Approximate values from a learned model for known or invented materials (not first-principles results).

ML-r²SCAN+D3 gives Ge45Sb12Se43 glass (remark: a learned potential made the glass) a predicted gap without tail states of 1.26 eV. ML-r²SCAN gives GaSc7Y8O24 (P-1) (remark: without LO-TO splitting) a highest optical phonon frequency at Γ of 674 cm^-1. ML-r²SCAN+rVV10 with HSE06 band edges predicts that R-3m RbNdS2(0001) deposited on I-42d CuInSe2(110) (remark: 4f levels left out) has a VBM of RbNdS2 relative to CuInSe2 of 0.72 eV. ML-r²SCAN+rVV10 with HSE06 band edges gives monolayer MoS2 on a NiSi2(110) electrode (remark: this method failed a lab check) a Schottky barrier to the conduction band of 0.73 eV.